Output of a DFT surrogate for possibly hypothetical materials (not first-principles results)

ML-r2SCAN+rVV10 run on ZnBeO2 in Pna21 finished: electron effective mass = 0.40 electron masses
ML-r2SCAN+rVV10 run on Cd1 Cs1 Rb1 S4 Sn1 in #23 finished: mean lattice thermal conductivity with one isotope of each element at 300 K by the Boltzmann equation in r2SCAN = 1.02 W/(m K)
ML-r²SCAN run on C4 Mg1 W2 Zr4 in #38, (031) slab finished: surface energy = 2.09 J/m²
ML-r²SCAN run on Ba2 Cl1 O3 Sc1 in #129 finished: electron effective mass = 0.72 electron masses
ML-r2SCAN+rVV10 run on two-layer NbTe2I2 slab (remark: this method failed a lab check) finished: work of separation = 0.238 J/m²
ML-HSE06 run on CaMgS2 in Pmmn finished: electronic permittivity = 4.78
ML-r2SCAN+rVV10 with HSE06 band edges run on monolayer WSSe (S side down) on Mg(0001) (remark: this method failed a lab check) finished: electron barrier = 0.34 eV
ML-r2SCAN+rVV10 run on amorphous HfO2-Lu2O3-Nb2O5 (molar ratio 67.5:21.9:10.6) (remark: a learned potential made the glass) finished: formation energy = -3.61 eV/atom
ML-HSE06 run on magnesium chloride in #60 finished: predicted band gap = 6.82 eV
ML-r²SCAN run on Cr3 H1 Ni4 in #107 finished: formation energy = 0.02 eV per atom
ML-DD-RSH-CAM run on Al1 Ba1 Ga1 Te4 in #125, potassium-on-barium substitution (remark: further charges may be stable) finished: transition level above valence band (0/-1) = 0.08 eV
ML-r²SCAN run on copper containing dissolved antimony at 750 kelvin finished: free energy of segregation to grain boundaries = -0.71 eV